compound; space group; system; theory; κ_lat (c axis) [W/(m K)]
MnCaNd2O6; No. 14; at 300 kelvin; ML-r2SCAN+U; 4.1
PbMnCoO6; No. 163; at 300 kelvin; ML-r2SCAN+U; 10.6
SnK2F6; No. 136; at 300 kelvin; ML-r2SCAN; 1.06
WMoTe2S2; P-6m2; at 300 K; ML-r2SCAN+rVV10; 1.53
NiSO3; No. 62; at 300 kelvin; ML-r2SCAN+U; 6.5
SnRaTeO6; No. 163; at 300 kelvin; ML-r2SCAN; 3.48
Fe2Ra3O6; No. 139; at 300 kelvin; ML-r2SCAN+U; 3.01
AlGaTeSe; No. 186; at 300 kelvin; ML-r2SCAN; 1.73
BeCdS2; No. 26; at 300 kelvin; ML-r2SCAN; 9.8
Cs4Sb2RuPb9; No. 63; at 300 kelvin; ML-r2SCAN; 0.39
Ga3KO5; No. 15; at 300 kelvin; ML-r2SCAN; 2.23
Cd2Zn3Be5O10; No. 146; at 300 kelvin; ML-r2SCAN; 8.0
SnNa2Cl6; No. 136; at 300 kelvin; ML-r2SCAN; 0.94
SrKPO4; No. 169; at 300 kelvin; ML-r2SCAN; 1.16
MoAlAcHO6; No. 36; at 300 kelvin; ML-r2SCAN+U+rVV10; 3.23
Sc32Se7SO40; No. 8; at 300 kelvin; ML-r2SCAN+rVV10; 4.9
Cr8TaBa8P7O40; No. 19; at 300 kelvin; ML-r2SCAN+U; 1.30
Mg3BO3P; No. 194; at 300 kelvin; ML-r2SCAN; 6.9
Sr3CoTa2O9; P-3m1; at 300 K; ML-r2SCAN+U; 3.05
WNa2Se4O12; No. 15; at 300 kelvin; ML-r2SCAN; 1.19
Mo2Li7NaO10; No. 29; at 300 kelvin; ML-r2SCAN+U; 3.17
ScBiO3; No. 62; at 300 kelvin; ML-r2SCAN; 2.77
Bi2SF4; No. 136; at 300 kelvin; ML-r2SCAN+rVV10; 1.75
Lu3ScZn2S8; No. 166; at 300 kelvin; ML-r2SCAN; 6.4
AlCdSm3S7; No. 6; at 300 kelvin; ML-r2SCAN; 1.21
UO2Br2; P2/c; at 300 K; ML-r2SCAN; 0.96
ZrCo4O8; No. 12; at 300 kelvin; ML-r2SCAN; 22.9
AlZn2LiTe4; No. 121; at 300 kelvin; ML-r2SCAN+rVV10; 9.8
In2CaAs2S3; No. 12; at 300 kelvin; ML-r2SCAN+rVV10; 1.63
AgNiF3; R-3; at 300 K; ML-r2SCAN+U; 1.61
KErSe2O8; No. 12; at 300 kelvin; ML-r2SCAN; 0.70
K2TiCl6O18; No. 39; at 300 kelvin; ML-r2SCAN; 0.70